| crystal | space group | case | theory | remark | result |
|---|---|---|---|---|---|
| SrPdP2O7 | Imma | P(Pd) defect, in the growth that favours it most | ML-r2SCAN with HSE06 band edges | further charges may be stable | midgap formation energy 4.51 eV |
| TiS2 | R-3m | H(i) defect | an ML model of the study of a defect (r2SCAN+rVV10, against HSE06's band edges) | further charges may be stable | E_f(defect) at E_F = (E_V + E_C)/2 for the most favorable chemical potentials 0.76 eV |
| AgBiSCl2 | Cmcm | Cl(S) defect, in the growth that favours it most | ML-r2SCAN with HSE06 band edges | further charges may be stable | midgap formation energy 0.33 eV |
| CsNbSc2O6 | Pmn21 | V(O) defect, in the growth that favours it most | ML-r2SCAN with HSE06 band edges | further charges may be stable | midgap formation energy -0.75 eV |
| diamond (C) | - | Sc(C) defect | an ML model of the study of a defect (r2SCAN, against HSE06's band edges) | further charges may be stable | E_f(defect) at E_F = (E_V + E_C)/2 for the most favorable chemical potentials 7.64 eV |
| CrP2 | Pnnm | S(Cr) defect, in the growth that favours it most | ML-r2SCAN with HSE06 band edges | further charges may be stable | midgap formation energy 2.93 eV |
| SiAs4Se8 | F-43m | I on Se's site, in the growth that favours it most | ML-r2SCAN+rVV10 with HSE06 band edges | further charges may be stable | midgap formation energy 1.26 eV |
| In2Se3 | I41/amd | Fe(In) defect, in the growth that favours it most | ML-r2SCAN with HSE06 band edges | further charges may be stable | midgap formation energy 0.49 eV |
| RaCa3O4 | Cmmm | Ra(Ca) defect, in the growth that favours it most | ML-r2SCAN with HSE06 band edges | further charges may be stable | midgap formation energy 0.43 eV |
| WSe2 | R3m | Cu(i) defect | an ML model of the study of a defect (r2SCAN+rVV10, against HSE06's band edges) | further charges may be stable | E_f(defect) at E_F = (E_V + E_C)/2 for the most favorable chemical potentials 1.68 eV |
| Ag2SnGeTe4 | Pmn21 | N(Te) defect, in the growth that favours it most | ML-r2SCAN with HSE06 band edges | further charges may be stable | midgap formation energy 2.68 eV |
| La2Se2O | R3m | O on La's site, in the growth that favours it most | ML-r2SCAN+rVV10 with HSE06 band edges | further charges may be stable | midgap formation energy 3.35 eV |